# Estimates from a network trained on simulations for possibly hypothetical materials (not calculations)

formula & space group & method & predicted band-gap energy [eV] \\
\hline
Ca5Si2N6 & C2/m & ML-HSE06 & 3.61 \\
AgRuO3 & R-3c & ML-GW (G0W0 from HSE06) & 1.00 \\
RbNaNpBr3Cl3 & Cc & ML-HSE06 & 3.24 \\
Ra3Bi2O & Cmcm & ML-HSE06 & 0.00 \\
PbIr2O6 & P-31m & ML-HSE06 with spin-orbit coupling & 0.09 \\
Sc2Si2Ge2O11 & Fd-3m & ML-HSEsol & 5.79 \\
Rb2Cd2MgSnSb4 & C222 & ML-HSE06 & 0.43 \\
Ti2SnO6 & Imma & ML-HSE06 & 3.69 \\